Properties predicted by machine learning for known or invented materials

formula & space group & method & c$_{V}$(298 K) [J g⁻¹ K⁻¹] \\
\hline
CaSi2O5 & P-1 & ML-DFT-r2SCAN & 0.724 \\
SrGe$_{2}$O$_{5}$ & P$\bar{1}$ & ML-DFT-r2SCAN & 0.472 \\
Ca$_{2}$N (dicalcium nitride) & R$\bar{3}$m & ML-r2SCAN+rVV10 & 0.693 \\
Na$_{3}$ScI$_{6}$ & P2$_{1}$/c & ML-r2SCAN+rVV10 & 0.277 \\
FeMo$_{3}$Se$_{8}$ & P$\bar{6}$m2 & ML-r2SCAN+rVV10 & 0.282 \\
Sr$_{3}$Ca$_{4}$SnTe$_{5}$S$_{3}$ & P$\bar{1}$ & ML-r2SCAN+rVV10 & 0.299 \\
K$_{3}$Ho(PO$_{4}$)$_{2}$ & P2$_{1}$/m & ML-DFT-r2SCAN & 0.528 \\
BiPdIr2O6 & Cmmm & ML-DFT-r2SCAN & 0.240 \\
Ga$_{4}$SnSe$_{7}$ & Pc & ML-DFT-r2SCAN & 0.298 \\
ordered Mg$_{0.5}$Hg$_{0.5}$Sb$_{2}$ & F222 & ML-r2SCAN+rVV10 & 0.201 \\
Ge2Se3S & Cm & ML-r2SCAN+rVV10 & 0.330 \\
CdMg$_{2}$Se$_{3}$ & Cc & ML-r2SCAN+rVV10 & 0.352 \\
Co5Re4Si & P4/mmm & ML-DFT-r2SCAN & 0.211 \\
Ca$_{3}$TaN$_{3}$ & Cmcm & ML-DFT-r2SCAN & 0.414 \\
RbMnF$_{6}$ & R$\bar{3}$ & ML-DFT-r2SCAN & 0.641 \\
Fe$_{3}$Be$_{2}$ & P4/mbm & ML-DFT-r2SCAN & 0.534 \\
TiInHfS$_{3}$ & Cmcm & ML-DFT-r2SCAN & 0.313 \\
eta-carbide-type Ti$_{3}$Zn$_{3}$O & - & ML-DFT-r2SCAN & 0.439 \\
Y2ZnN & P4/mmm & ML-DFT-r2SCAN & 0.351 \\
Cs3KCu2P2S8 & Fddd & ML-r2SCAN+rVV10 & 0.408 \\
C$_{11}$H$_{8}$Br$_{2}$N$_{4}$ & Cc & ML-DFT-r2SCAN & 0.722 \\
RbSb$_{4}$F$_{13}$ & I$\bar{4}$ & ML-DFT-r2SCAN & 0.479 \\
NiAlIO$_{6}$ & P4$_{2}$nm & ML-DFT-r2SCAN & 0.500 \\
RuRhSbO$_{6}$ & P$\bar{3}$1c & ML-DFT-r2SCAN & 0.389 \\
Al2SiO4F2 & Pnma & ML-DFT-r2SCAN & 0.777 \\
Na$_{2}$TcPb & P3m1 & ML-DFT-r2SCAN & 0.273 \\
MgSO$_{4}$ (magnesium sulfate) & P2$_{1}$/c & ML-DFT-r2SCAN & 0.791 \\
ordered AgGa$_{0.125}$Al$_{0.875}$S$_{2}$ & Imm2 & ML-DFT-r2SCAN & 0.432 \\
Ca$_{3}$LaRu$_{2}$O$_{9}$ & P6$_{3}$/mmc & ML-DFT-r2SCAN & 0.488 \\
V2InGa2CuSe8 & P-42m & ML-r2SCAN+rVV10 & 0.312 \\
Sc$_{6}$Ga$_{2}$GeAs$_{10}$ & P2$_{1}$ & ML-r2SCAN+rVV10 & 0.362 \\